According to ML-r2SCAN+rVV10, an orthorhombic Ga2BeMg2Si3(111) slab (Amm2, no. 38) has a γ_surf of 0.90 J/m^2.

According to ML-r²SCAN, a hexagonal TaSc2CO2(10-12) slab (P6_3/mmc, no. 194) has a γ_surf of 1.60 J/m^2.

According to ML-r²SCAN, orthorhombic Sc2GeO5 (Amm2, no. 38) has an εs of 12.3.

According to ML-r²SCAN, La2Ir3AuSi4 (P-4m2) has a predicted E_gap of 0.00 eV.

According to ML-r2SCAN+rVV10, a rhombohedral AcNaSe2(10-14) slab (R-3m, no. 166) has an IP of 4.97 eV.

According to ML-r²SCAN, monoclinic CoGa6Y6Ce3Ge2 (C2, no. 5) has a formation energy from the elements of -0.69 eV/atom.

At the ML-r²SCAN level, Au-doped Cu at 500 K shows a Gibbs energy of GB segregation of -0.33 eV.

According to ML-r²SCAN, tetragonal InPd3Hf8 (P4/mmm, no. 123) has a bulk modulus B of 133 GPa.

At the ML-r2SCAN+rVV10 with HSE06 band edges level, Fm-3m NaBr(100) on C2/c GdNbO4(110) (remark: 4f levels left out) shows a VBO (film relative to the substrate) of 0.29 eV.

According to ML-r2SCAN+U+rVV10, the (130) surface of SnO(NO3)2 (Fdd2) has a γ_surf of 0.30 J/m^2.

At the ML-r2SCAN+rVV10 level, orthorhombic SrClBr (Pnma, no. 62) shows a bulk modulus B of 34.5 GPa.

According to ML-r2SCAN+rVV10, the GaSbS homobilayer (remark: this method failed a lab check) has a separation energy per unit area of 0.266 J/m^2.